{"compound": "monolayer Bi2Se3 on a Mo (110) electrode", "method": "ML-r2SCAN+rVV10 with HSE06 band edges", "remark": "this method failed a lab check", "φBn [eV]": -0.48}
{"compound": "monolayer WSi2N4 on TaC(100)", "method": "ML-r2SCAN+rVV10 with HSE06 band edges", "remark": "this method failed a lab check", "φBn [eV]": 0.39}
{"compound": "monolayer PtTe2 on a HfN (100) electrode", "method": "ML-r2SCAN+rVV10 with HSE06 band edges", "remark": "this method failed a lab check", "φBn [eV]": 0.69}
{"compound": "monolayer PtSe2 on Ni(111)", "method": "ML-r2SCAN+rVV10 with HSE06 band edges", "remark": "this method failed a lab check", "φBn [eV]": 1.12}
{"compound": "monolayer SnS on In(101)", "method": "ML-r2SCAN+rVV10 with HSE06 band edges", "remark": "this method failed a lab check", "φBn [eV]": 0.76}
{"compound": "monolayer HfSe2 on a HfTe2 electrode", "method": "ML-r2SCAN+rVV10 with HSE06 band edges", "remark": "this method failed a lab check", "φBn [eV]": 0.26}
{"compound": "monolayer MoSi2N4 on a Rh (110) electrode", "method": "ML-r2SCAN+rVV10 with HSE06 band edges", "remark": "this method failed a lab check", "φBn [eV]": 0.21}
{"compound": "monolayer GaS on Mg(0001)", "method": "ML-r2SCAN+rVV10 with HSE06 band edges", "remark": "this method failed a lab check", "φBn [eV]": 0.44}
{"compound": "monolayer BiOI on a NbC (100) electrode", "method": "ML-r2SCAN+rVV10 with HSE06 band edges", "remark": "this method failed a lab check", "φBn [eV]": -0.58}
{"compound": "monolayer PbI2 on an Os (0001) electrode", "method": "ML-r2SCAN+rVV10 with HSE06 band edges", "remark": "this method failed a lab check", "φBn [eV]": 0.24}
{"compound": "monolayer PtSe2 on TaSe2", "method": "ML-r2SCAN+rVV10 with HSE06 band edges", "remark": "this method failed a lab check", "φBn [eV]": 1.29}
{"compound": "monolayer SnO on Mg(0001)", "method": "ML-r2SCAN+rVV10 with HSE06 band edges", "remark": "this method failed a lab check", "φBn [eV]": 1.48}
{"compound": "monolayer BiOCl on a Bi (01-12) electrode", "method": "ML-r2SCAN+rVV10 with HSE06 band edges", "remark": "this method failed a lab check", "φBn [eV]": -0.22}
{"compound": "monolayer GeS on a NbS2 electrode", "method": "ML-r2SCAN+rVV10 with HSE06 band edges", "remark": "this method failed a lab check", "φBn [eV]": 2.21}
{"compound": "monolayer α-In2Se3 (octahedral In down) on TiS2", "method": "ML-r2SCAN+rVV10 with HSE06 band edges", "remark": "this method failed a lab check", "φBn [eV]": 0.47}
{"compound": "monolayer HfSe2 on an Ir (100) electrode", "method": "ML-r2SCAN+rVV10 with HSE06 band edges", "remark": "this method failed a lab check", "φBn [eV]": 0.46}